Calculated results with some random noise added

With approximate HSE06, we obtain for a pair made of a Zr-on-Hf substitution and interstitial O in m-HfO<sub>2</sub> an ε(0/2-) − E<sub>v</sub> of 2.23 eV.
Calculations on a pair made of a B-on-Si substitution and the K interstitial in alpha-quartz SiO<sub>2</sub> with approximate HSE06 yield an ε(1+/0) − E<sub>v</sub> of 0.97 eV.
Calculations on a pair made of a vacant O site and the H interstitial in monoclinic ZrO<sub>2</sub> with approximate HSE06 yield an ε(1-/2-) − E<sub>v</sub> of 4.99 eV.
With approximate HSE06, we obtain for a pair made of a Ge-on-Al substitution and a Zn-on-Al substitution in AlN an ε(0/2-) − E<sub>v</sub> of 4.84 eV.
Calculations on a pair made of a Ca-on-Al substitution and the Cu interstitial in sapphire (Al<sub>2</sub>O<sub>3</sub>) with approximate HSE06 yield an ε(2+/1+) − E<sub>v</sub> of 1.29 eV.
With approximate HSE06, we obtain for a pair made of Al at a substitutional site and Sn at a substitutional site in Si (remark: Al_Si–Sn_Si(0) may not be converged) an ε(0/1-) − E<sub>v</sub> of 0.28 eV.
Calculations on P on Si's site next to S on C's site in 4H-SiC (space group P63mc) with approximate HSE06 yield an ε(2+/1+) − E<sub>v</sub> of 1.58 eV.
Calculations on an Al-on-Hf substitution in ZrHfO<sub>4</sub> (space group Pc, no. 7) (an ordered alloy) with approximate HSE06 yield an ε(0/1-) − E<sub>v</sub> of 0.95 eV.